Surrogate-model predictions

{"formula": "F-43m InAs(110) on P2/c ScTaO4(110)", "xc": "surrogate r2SCAN+rVV10", "interface separation energy [J/m2]": 0.5}
{"formula": "Pb(001)/rutile-structured GeO2(101) stack", "xc": "surrogate r2SCAN+rVV10", "remark": "this method failed a lab check: a work of adhesion's change between two substrates", "work of interfacial separation per unit area [J/m2]": 0.7}
{"formula": "trigonal HfSe2(0001) deposited on cubic AlP(111)A", "xc": "surrogate r2SCAN+rVV10", "interface separation energy [J/m2]": 0.5}
{"formula": "cubic TiIr3(100) deposited on tetragonal Sn(110)", "xc": "surrogate r2SCAN+rVV10", "interface separation energy [J/m2]": 3.4}
{"formula": "cubic NbO(100) deposited on cubic CsF(100)", "xc": "surrogate r2SCAN+rVV10", "remark": "this method failed a lab check: work of separation", "interface separation energy [J/m2]": 1.5}
{"formula": "rhombohedral Bi3Se4(0001) deposited on MAX-phase Ti2GaN(0001)", "xc": "surrogate r2SCAN+rVV10", "interface separation energy [J/m2]": 3.5}
{"formula": "trigonal Ti2O(01-11) deposited on tetragonal FePt(001)", "xc": "surrogate r2SCAN+rVV10", "interface separation energy [J/m2]": 4.4}
{"formula": "I4/mcm CuAl2(110) on Fm-3m SrF2(111)", "xc": "surrogate r2SCAN+rVV10", "remark": "this method failed a lab check: work of separation", "interface separation energy [J/m2]": 0.6}